Surrogate-model predictions

compound; symmetry; case; method; result
MgO (magnesium oxide); -; Al–Cl complex (Al_Mg–Cl_O); ML-predicted hybrid DFT (HSE06); pairing energy (isolated defects minus complex) for Fermi energy at mid-gap -0.37 eV
AlN (aluminum nitride); -; Sr–Zr complex (Sr_Al–Zr_Al); ML-hybrid DFT (HSE06); pairing energy (isolated defects minus complex) for (Sr_Al–Zr_Al)^2+ formed from Sr_Al^1+ + Zr_Al^1+ -0.08 eV
low quartz (SiO2); -; Be–C complex (Be_Si–C_i); surrogate hybrid DFT (HSE06); pairing energy (isolated defects minus complex) for Fermi energy at the valence band edge 3.87 eV
wurtzite GaN; P63mc; Y on Ga's site next to interstitial F; ML-predicted hybrid DFT (HSE06); pairing energy (isolated defects minus complex) for (Y_Ga–F_i)^1- formed from Y_Ga^0 + F_i^1- 0.76 eV